Machine-learning estimates for materials that may not exist (not calculations).

According to ML-r²SCAN, MnMo14Ta in P4/mmm, #123 has a ħω_p of 5.22 eV.
According to ML-r2SCAN+rVV10, Tc16H30N4O2S2 in P-1 has a m_e* of 4.6 mₑ.
According to ML-r²SCAN, the MnNb/SiO2 interface (remark: a learned potential made the glass; this method failed a lab check) has an effective metal work function of 3.98 eV.
At the ML-r2SCAN with HSE06 band edges level, the V(C) defect in C16H22O10Pb2 in P-1, #2 (remark: further charges may be stable) shows an E(0/1−) - E_VBM of 4.05 eV.
At the ML-r2SCAN on a learned potential's paths level, Si(i) diffusion in YMn4Si2 in P42/mnm, #136 (path: the easiest) shows a migration barrier E_m of 1.04 eV.
According to ML-r2SCAN+rVV10 with HSE06 band edges, the WC(10-10)/RbLuO2(10-14) interface, lattice match 3 (remark: this method failed a lab check) has a Schottky barrier Φ_n of 2.73 eV.
At the ML-PBEsol level, the Sc4SbN3(110) surface in P41, #76 shows a surface energy σ of 1.07 J/m².
According to ML-r2SCAN+rVV10 with HSE06 band edges, the Cd(Mg) defect in ordered Mg0.5Cd0.5S in Ibam, #72 (in the growth that favours it most) (remark: further charges may be stable) has a midgap formation energy of 0.05 eV.
At the ML-r2SCAN+rVV10 level, the Ag(111)–1L WSSe (Se side down) interface shows a work of adhesion W_adh for rigid separation of 0.61 J/m².
According to ML-r²SCAN, TiSb in F-43m has a predicted energy band gap of 0.04 eV.
At the ML-r2SCAN with hybrid band edges level, Be2Y2O5/1L MoS2 (remark: a learned potential made the glass; this method failed a lab check) shows a CBO (Be2Y2O5 relative to MoS2) of 3.67 eV.
At the ML-r²SCAN level, Tc2VC in Cmcm, #63 shows a ΔH_f of -0.26 eV per atom.